Estimated by a model fitted to DFT

ML-estimated DFT-HSE06 predicts that Na_Hf–Sn_Hf in monoclinic HfO₂ (remark: shallow levels aren't counted) has a transition level above valence band (0/-1) of 0.85 eV.
surrogate DFT-HSE06 gives Mg on Al's site next to Sc on Al's site in θ-Al2O3 [C2/m] (remark: shallow levels aren't counted) a transition level above valence band (+1/0) of 0.19 eV.